Output of a DFT surrogate for possibly hypothetical materials:

[ML-r2SCAN] YV₂Ge₂ (space group I4/mmm): frequency of the highest phonon mode = 316 cm-1
[ML-r2SCAN+rVV10] In₂Te₂Se (space group Imm2): E_coh (SOC) = 2.9 eV/atom
[ML-r2SCAN shifted to the HSE06 gap] Cs2TlK2F7 (space group I4/mmm): V_d = 58
[ML-r2SCAN] Sc2Mn2O3 (space group C2/m): max. atomic-sphere spin moment m_s = 3.7 μ_B